formula  space group  case  method  remark  result
orthorhombic Ag1 Ge1 Li1 O2  No. 45  Na incorporated on the Li sublattice, in the growth that favours it most  ML-r2SCAN with HSE06 band edges  further charges may be stable  defect formation energy E^f for a mid-gap Fermi level 0.34 eV
monolayer ZrS2 on TiSe2  -  -  ML-r2SCAN+rVV10  -  rigid work of separation 0.26 J/m²
Pd3P on Si(001)  -  -  ML-r2SCAN  -  interfacial energy γ 0.10 J/m²
Cr(110)/Pb-ended PbTiO3(100)  -  -  ML-r2SCAN+rVV10  this method failed a lab check  W_sep 1.25 J/m²
amorphous Sb24Ge5Si6Se65  -  -  ML-r2SCAN+D3  a learned potential made the glass  form. energy -0.21 eV/atom
triclinic Al1 C16 Ta7 V8(301)  No. 2  -  ML-r2SCAN  -  work function φ 3.89 eV
rhombohedral N2 P1 Sr6  No. 148  -  ML-r2SCAN, quasi-harmonic to first order  -  mean linear thermal expansion coefficient at 300 K from r2SCAN 13.5 10⁻⁶/K
junction between SrHfO3 and LaInO3 grown on SrZr0.5Hf0.5O3(001)  -  -  an ML model of a dielectric-dependent hybrid + spin-orbit coupling  this method failed a lab check  ΔE_c (LaInO3 relative to SrHfO3) -0.94 eV
ZnCu4SbSe6  C2/m  (100) surface  ML-RPBE  -  oxygen adsorption energy calculated with the RPBE functional 1.72 eV
tetragonal As27 B26 Ga1(100)  No. 119  -  ML-r2SCAN  -  surface energy γ 1.51 J/m²
Pb2ZrTiO6  P4mm  interstitial Li  ML-HSE06  further charges may be stable  donor level (1+/0) above E_v 3.04 eV
rhombohedral O3 S5 Sn4  No. 160  -  ML-r2SCAN  -  enthalpy of formation -0.89 eV/atom